Within ML-r2SCAN, cubic Zn6InO8 in Fm-3m is found to have an interband ε2 (0.5 eV) of 9. Within ML-r2SCAN, rhombohedral AuIn3 in R-3m is found to have a resistivity times mean free path of 11 ×10⁻¹⁶ Ω m². Within ML-r²SCAN with HSE06 band edges, hydrogen at an interstitial site in orthorhombic AlSiP3 in Pnma (in the growth that favours it most) (remark: further charges may be stable) is found to have a formation energy with Fermi level at valence band top (charge -1) of 2.7 eV. tetragonal YMgAlIn2 in I-4m2 was studied in ML-r2SCAN, where its reflectance (550 nm) equals 59 %. Within ML-r²SCAN with spin–orbit coupling, LaAlSeO6 in P-31c is found to have a valence spin splitting coefficient α of 0.000 eV Å. Within ML-r²SCAN+rVV10 with HSE06 band edges, P-4m2 AlGaAs2(112) [zincblende (110)] on F-43m BeTe(110) is found to have a conduction offset (film less substrate) of -0.5 eV. Ra3Zn2CuO6 in R3m was studied in ML-r2SCAN, where its vibrational free energy (600 K) equals -131 meV/atom. Within ML-r²SCAN+rVV10 shifted to the HSE06 gap, rhombohedral Ca2PbI6 in R-3m is found to have a refractive index at 589 nm (across c) of 2.3.